Machine-learning estimates, not calculations

ML-hybrid DFT (HSE06) predicts that diffusion of the In$_\text{C}$-Va$_\text{C}$ complex in 3C-silicon carbide (2- charge state) has a migration barrier of 5.59 eV. ML-hybrid DFT (HSE06) gives substitutional zinc on the aluminum site next to substitutional antimony on the aluminum site (Zn$_\text{Al}$–Sb$_\text{Al}$) in aluminum nitride an E$_{bind}$ for Fermi level at the valence band maximum (positive if bound) of 0.1 eV. surrogate hybrid DFT (HSE06) predicts that interstitial gold (Au$_\text{i}$) diffusion in polar orthorhombic hafnium dioxide (1+ charge state) has a migration barrier of 1.27 eV. ML-DFT (r2SCAN) gives W migration by the vacancy mechanism in Ga2O3 in C2/m (β-phase, on Ga's site, paired with a vacancy of Ga, charge 0) a migration barrier of 2.98 eV. ML-predicted hybrid DFT (HSE06) predicts that La on Al's site next to Ta on Al's site in α-Al2O3 in R-3c (remark: shallow levels aren't counted) has an E(3+/2+) - E$_{VBM}$ of 0.12 eV. ML-hybrid DFT (HSE06) gives manganese in an interstitial position next to a substitutional magnesium dopant (Mn$_\text{i}$–Mg$_\text{Si}$) in silicon an E$_{bind}$ for Mg$_\text{Si}$[-] + Mn$_\text{i}$[+] ⇌ (Mg$_\text{Si}$–Mn$_\text{i}$)[0] (positive if bound) of 2.05 eV. ML-estimated hybrid DFT (HSE06) gives a vacant nitrogen site next to substitutional gallium on the boron site (Va$_\text{N}$–Ga$_\text{B}$) in boron nitride in F$\bar{4}$3m, cubic an E$_{bind}$ for Ga$_\text{B}$[0] + Va$_\text{N}$[2+] ⇌ (Ga$_\text{B}$–Va$_\text{N}$)[2+] (positive if bound) of 1.82 eV. estimated DFT (r2SCAN) gives interstitial tellurium (Te$_\text{i}$) diffusion in zircon-type hafnium orthosilicate (4+ charge state) a migration barrier of 2.11 eV. estimated hybrid DFT (HSE06) predicts that substitutional zinc on the zirconium site next to substitutional boron on the hafnium site (Zn$_\text{Zr}$–B$_\text{Hf}$) in ordered Hf$_{0.5}$Zr$_{0.5}$O$_2$ in Pc, monoclinic (ordered mixed crystal) has an E$_{bind}$ for B$_\text{Hf}$[-] + Zn$_\text{Zr}$[2-] ⇌ (B$_\text{Hf}$–Zn$_\text{Zr}$)[3-] (positive if bound) of 0.2 eV. ML-predicted hybrid DFT (HSE06) gives diffusion of the Se$_\text{O}$-Va$_\text{O}$ complex in wurtzite beryllia (neutral charge state) a migration barrier of 5.35 eV. ML-DFT (r2SCAN) gives interstitial hafnium (Hf$_\text{i}$) diffusion in diamond-cubic carbon (2+ charge state) a migration barrier of 2.75 eV. ML-estimated hybrid DFT (HSE06) gives sodium in an interstitial position next to sodium in an interstitial position (Na$_\text{i}$–Na$_\text{i}$) in α-quartz silicon dioxide an E$_{bind}$ for Fermi level in the middle of the gap (positive if bound) of -1.08 eV. ML-DFT (r2SCAN) gives interstitial germanium (Ge$_\text{i}$) diffusion in cuprite dicopper oxide (2+ charge state) a migration barrier of 0.63 eV. ML-hybrid DFT (HSE06) predicts that a phosphorus-on-gallium antisite defect next to substitutional boron on the gallium site (P$_\text{Ga}$–B$_\text{Ga}$) in gallium(III) phosphide (remark: shallow levels aren't counted) has an E(0/2-) - E$_{VBM}$ of 2.13 eV. estimated hybrid DFT (HSE06) predicts that iron in an interstitial position next to substitutional magnesium on the molybdenum site (Fe$_\text{i}$–Mg$_\text{Mo}$) in 2H-molybdenum(IV) sulfide has an E$_{bind}$ for Mg$_\text{Mo}$[2-] + Fe$_\text{i}$[+] ⇌ (Mg$_\text{Mo}$–Fe$_\text{i}$)[-] (positive if bound) of 2.22 eV. ML-estimated hybrid DFT (HSE06) gives Mn on W's site next to interstitial Cl in 2H-WS2 in P63/mmc (remark: shallow levels aren't counted) an E(0/-) - E$_{VBM}$ of 1.43 eV.